crystal	symmetry	case	functional	remark	result
NaGa(BO3)F(10-10) surface	P-6	-	an ML model of the study of adsorption in HSE06+D4 (starting from r2SCAN+rVV10's structures)	-	energy of adsorption of CO from the D4-corrected HSE06 hybrid functional -0.47 eV
orthorhombic Ni2Si(101)/rhombohedral RbNdSe2(0001) stack	-	-	ML-r2SCAN+rVV10 with HSE06 band edges	this method failed a lab check; 4f levels left out	electron Schottky barrier 2.51 eV
Bi3Pb on amorphous HfSiO4 with 2 O/nm² between them	-	-	ML-DFT (r2SCAN)	a learned potential made the glass	unrelaxed work of separation 0.96 J/m2
BaTiF6	R-3m	Al_{Ti} defect	ML-DD-RSH-CAM	further charges may be stable	charge-state transition level (+/0) referenced to the VBM 2.60 eV
Ti3Cu4TeF24(11-20) surface	R32	from the bulk band edges	ML-hybrid DFT (HSE06)	-	VBM depth below vacuum 9.48 eV
Hf3In2Ga	Pmm2	-	ML-DFT (r2SCAN)	-	Drude plasma frequency calculated with r2SCAN 3.95 eV
Hf4Ta5Si6N18	C2/m	-	ML-DFT (r2SCAN)	-	ωp 2.64 eV
LiGaSn2F12	R-3m	-	ML-DD-r2SCANH with spin-orbit coupling	-	predicted energy band gap 10.36 eV